## Cu4GeSb3Te8 (P21/c)
ML-r²SCAN+rVV10 results
reflectivity at 450 nm: 62 %

## MgPdGa5 (P4/mmm)
ML-r2SCAN meta-GGA results
reflectivity at 450 nm: 75 %

## palladium indium bismuth telluride (Pd7InBi2Te2) (I4/mmm, no. 139)
ML-r2SCAN meta-GGA results
reflectivity at 450 nm: 64 %

## LiMg6Cu intermetallic (I4/mmm, no. 139)
ML-r2SCAN meta-GGA results
reflectivity at 450 nm: 87 %

## Zr6BAu (R-3)
ML-r2SCAN meta-GGA results
reflectivity at 450 nm: 55 %

## Cu2Ge (P63/mmc)
ML-r2SCAN meta-GGA results
reflectivity at 450 nm: 64 %

## SrLa2Ni6Ir3 intermetallic (F-43m, no. 216)
ML-r2SCAN meta-GGA results
reflectivity at 450 nm: 54 %

## Ca2NiPdBi4 intermetallic (P-4m2, no. 115)
ML-r²SCAN+rVV10 results
reflectivity at 450 nm: 40 %

## BaCd2Ca2 intermetallic (I4/mmm, no. 139)
ML-r2SCAN meta-GGA results
reflectivity at 450 nm: 52 %

## yttrium palladium germanide (Y2Pd12Ge7) (P-3, no. 147)
ML-r2SCAN meta-GGA results
reflectivity at 450 nm: 49 %

## yttrium zinc silicide (Y2ZnSi2) (P4/mbm, no. 127)
ML-r2SCAN meta-GGA results
reflectivity at 450 nm: 51 %

## yttrium scandium antimonide (YScSb2) (Pmmm, no. 47)
ML-r²SCAN+rVV10 results
reflectivity at 450 nm: 42 %

## MnCoSi2 (P4/mmm)
ML-r2SCAN meta-GGA results
reflectivity at 450 nm: 45 %

## Ag2AuZn3 intermetallic (Fmmm, no. 69)
ML-r2SCAN meta-GGA results
reflectivity at 450 nm: 69 %

## Pd4Ni3In intermetallic (I4/mmm, no. 139)
ML-r2SCAN meta-GGA results
reflectivity at 450 nm: 58 %

## Ba5Ti2In2Ag3Pt2 (P-6m2, no. 187)
ML-r2SCAN meta-GGA results
reflectivity at 450 nm: 42 %

## TaVPt4 intermetallic (I4/mmm, no. 139)
ML-r2SCAN meta-GGA results
reflectivity at 450 nm: 56 %

## Cr3Si2Ir4 (Pmn21)
ML-r2SCAN meta-GGA results
reflectivity at 450 nm: 54 %

## ZnZrSn2 intermetallic (P4/mmm, no. 123)
ML-r2SCAN meta-GGA results
reflectivity at 450 nm: 58 %

## ZrTiMn3Pd12 intermetallic (P2, no. 3)
ML-r2SCAN meta-GGA results
reflectivity at 450 nm: 59 %

## MgYPdZn intermetallic (Amm2, no. 38)
ML-r2SCAN meta-GGA results
reflectivity at 450 nm: 53 %

## Ca2Pd4In3Al intermetallic (P-4m2, no. 115)
ML-r2SCAN meta-GGA results
reflectivity at 450 nm: 53 %

## CsTiTa2S6 (P-62m)
ML-r²SCAN+rVV10 results
reflectivity at 450 nm: 24 %

## Mg2Sr2Ag intermetallic (I4/mmm, no. 139)
ML-r2SCAN meta-GGA results
reflectivity at 450 nm: 63 %

## barium silver silicide (Ba6Ag5Si) (Cmmm, no. 65)
ML-r2SCAN meta-GGA results
reflectivity at 450 nm: 40 %

## CoPtZn2 intermetallic (Fm-3m, no. 225)
ML-r2SCAN meta-GGA results
reflectivity at 450 nm: 55 %

## BaCaSn6 (P-6m2)
ML-r2SCAN meta-GGA results
reflectivity at 450 nm: 66 %

## Sc6As5P (C2/m, no. 12)
ML-r2SCAN meta-GGA results
reflectivity at 450 nm: 40 %

## HfCr2C2 (Fddd)
ML-r2SCAN meta-GGA results
reflectivity at 450 nm: 44 %

## DyBe2Al4 intermetallic (I4/mmm, no. 139)
ML-r2SCAN meta-GGA results
reflectivity at 450 nm: 63 %

## La3Y9Mg4Se8 (Immm)
ML-r²SCAN+rVV10 results
reflectivity at 450 nm: 35 %

## La4Ti7Pt6 intermetallic (C2/m, no. 12)
ML-r2SCAN meta-GGA results
reflectivity at 450 nm: 48 %